formula, symmetry, method, birefringence at long wavelengths
Cs2MgO2, "Ibam, no. 72", ML-r2SCAN shifted to the HSE06 gap, 0.040
La2O2(TiN2), "P-3m1, no. 164", ML-r2SCAN shifted to the HSE06 gap, 0.206
FeAg2Bi2Mo2F18, Imma, ML-r2SCAN+U shifted to the HSE06 gap, 0.035
CsIr(SO4)2, "P-3, no. 147", ML-r2SCAN shifted to the HSE06 gap, 0.0172
CaSb3O4Br3, "I4mm, no. 107", ML-r2SCAN+rVV10 shifted to the HSE06 gap, 0.161
La3NiGeS7, "P1, no. 1", ML-r2SCAN shifted to the HSE06 gap, 0.049
CeTl6I5Br5, Cmmm, ML-r2SCAN+rVV10 shifted to the HSE06 gap, 0.069
La2O2(CN2), "P-3m1, no. 164", ML-r2SCAN shifted to the HSE06 gap, 0.28
NaPtCrF6, "P3m1, no. 156", ML-r2SCAN+U shifted to the HSE06 gap, 0.087
CsNpI6, C2/m, ML-r2SCAN+rVV10 shifted to the HSE06 gap, 0.206
C2Al4TlCl8O2, P-1, ML-r2SCAN+rVV10 shifted to the HSE06 gap, 0.075
LiSmO2, "P2_1/c, no. 14", ML-r2SCAN shifted to the HSE06 gap, 0.034
BaRaNi4S6, "C2, no. 5", ML-r2SCAN shifted to the HSE06 gap, 0.36
F10H9ClN2O6, P-1, ML-r2SCAN+rVV10 shifted to the HSE06 gap, 0.071
YbOI, "P4/nmm, no. 129", ML-r2SCAN+rVV10 shifted to the HSE06 gap, 0.177
MgLaNiNbO6, "P1, no. 1", ML-r2SCAN+U shifted to the HSE06 gap, 0.038
KNaInPoF9, P-1, ML-r2SCAN shifted to the HSE06 gap, 0.0212
Ba4Ni3O6, "P-1, no. 2", ML-r2SCAN+U shifted to the HSE06 gap, 0.31
CsLiPuO3, Cmcm, ML-r2SCAN shifted to the HSE06 gap, 0.199
BaZnSi4O10, "P4/nmm, no. 129", ML-r2SCAN+U shifted to the HSE06 gap, 0.0084
C13H8Br2INO, "P-1, no. 2", ML-r2SCAN+rVV10 shifted to the HSE06 gap, 0.48
Na2Tl2PdO6, "C2/m, no. 12", ML-r2SCAN shifted to the HSE06 gap, 0.29
Co2PuO5, C2/m, ML-r2SCAN shifted to the HSE06 gap, 0.242
MgAl2SiP4, "Pmn2_1, no. 31", ML-r2SCAN+rVV10 shifted to the HSE06 gap, 0.035